ML estimates for materials that may not exist:

## triclinic Ni3Zn4Mg24GeO32 [P-1, #2], (120)-oriented surface
ML-r2SCAN+U+rVV10 results
E_vac − E_VBM: 3.72 eV

## cubic Co2FeGa(100) on a cubic Li2O(111) substrate
ML-r2SCAN+rVV10 with HSE06 band edges results
remark: this method failed a lab check
n-SBH: 3.18 eV

## tetragonal RhIrLa2Sr5O12 [I-4, #82], (112)-oriented surface
ML-r²SCAN results
surface energy σ: 1.03 J/m2

## monoclinic Tl2Cu(SeN4)2·6H2O [P2_1/c, #14], (100)-oriented surface, from the bulk band edges
ML-HSE06 results
E_vac − E_VBM: 6.65 eV

## cubic ordered Ga0.25Al0.75As [P-43m, #215], Cl interstitial, growth conditions most conducive to defect formation
ML-r2SCAN with HSE06 band edges results
remark: further charges may be stable
midgap formation energy: 3.53 eV

## crystalline Cr on amorphous HfSiO4 with 2 O/nm² between them
ML-r²SCAN results
remark: a learned potential made the glass
unrelaxed interfacial separation energy per unit area: 1.80 J/m2

## In0.5Ga0.5P/Zn0.75Cd0.25S0.5Se0.5 on ZnSe(001)
ML-HSE06 + spin-orbit coupling results
remark: this method failed a lab check
valence band discontinuity ΔE_v (positive if higher in In0.5Ga0.5P): 0.63 eV

## pyrochlore Zr2Sm2O7
ML-r²SCAN results
clamped-ion dielectric permittivity ε(∞): 4.43

## orthorhombic Ir2Si(100) on a BaP(10-10) (P-62m) substrate
ML-r2SCAN+rVV10 with HSE06 band edges results
remark: this method failed a lab check
n-SBH: 0.44 eV

## tetragonal NbLi2Na2O4 [I4/mmm, #139]
ML-r²SCAN results
formation energy per atom: -2.19 eV/atom

## triclinic NpS2Br2 [P-1, #2], (010)-oriented surface
ML-r2SCAN+rVV10 results
surface energy σ: 0.18 J/m2

## a-Sb-Se-Te (34 at.% Se and 7 at.% Te, balance Sb)
ML-r2SCAN with HSE06's shift results
remark: a learned potential made the glass; this method failed a lab check
estimated optical band gap E_g from the Tauc plot: 0.51 eV

## rhombohedral Ti4Zn3MgO12 [R3, #146]
ML-r²SCAN results
static dielectric constant: 30.5

## 1L-HfSe2 on a TiSe2 electrode
ML-r2SCAN+rVV10 results
unrelaxed separation energy per unit area: 0.25 J/m2

## rhombohedral ordered Cd0.8Zn0.2Te [R3m, #160], Cd–Zn antisite pair, charge: 0
ML-r²SCAN results
ΔE for site exchange of a nearby atom pair: -0.13 eV

## tetragonal Ti3SnPb4O12 [I4mm, #107], Ti–Sn antisite pair, charge: 0
ML-r²SCAN results
ΔE for site exchange of a nearby atom pair: -0.08 eV

## tetragonal NiTa4N [I422, #97]
ML-r²SCAN results
shear modulus: 133 GPa

## rhombohedral V2AlGaO6 [R3, #146]
ML-r2SCAN+U results
shear modulus: 97 GPa

## orthorhombic Al2Ru2Sc [Fddd, #70]
ML-r²SCAN results
formation energy per atom: -0.63 eV/atom

## Zr7GeO16 [P-1], neutral O vacancy, O-rich
ML-r²SCAN results
E_form: 4.26 eV

## monoclinic BiCa2F [P2_1/c, #14], Pb substitutional on Bi
ML-r2SCAN+rVV10 with HSE06 band edges results
remark: further charges may be stable
(1-/0) charge transition level above the VBM: 0.42 eV

## cubic Al8Rb6SbAs9 [F-43m, #216], Sb vacancy
ML-HSE06 results
remark: further charges may be stable
(0/1+) charge transition level above the VBM: 1.20 eV

## In(101)/NaF(110)
ML-r2SCAN+rVV10 with HSE06 band edges results
n-SBH: 2.86 eV

## amorphous Si42La36Sr22 oxide
ML-HSE06 results
remark: a learned potential made the glass
estimated band gap (tail states included): 5.47 eV